The (20-1) facet of Hf4ZnC3Br [P2_1/m] was studied in ML-r²SCAN, where its vacuum work function equals 3.67 eV.

amorphous Pb86Ba14 oxide was studied in ML-r²SCAN+rVV10 (remark: a learned potential made the glass), where its material density equals 7.63 g cm⁻³.